Estimated by a model fitted to DFT

{"formula": "zinc-blende GaP", "case": "Se_P–F_P", "xc": "surrogate HSE", "association energy for (F_P–Se_P)^{3+} formed from F_P^{2+} + Se_P^{+} (positive means attraction) [eV]": -0.5}
{"formula": "tetragonal TiSrO3", "sg": "I4/mcm", "case": "F_i–Si_O", "xc": "ML-estimated HSE", "association energy for (Si_O–F_i)^{3-} formed from Si_O^{2-} + F_i^{-} (positive means attraction) [eV]": 0.22}